Estimates, from a fitted model

Yes — the room-temperature ML-estimated bulk modulus of EuCu₀.₁₈B₀.₃₂Pd₂.₈₂ is 148 GPa.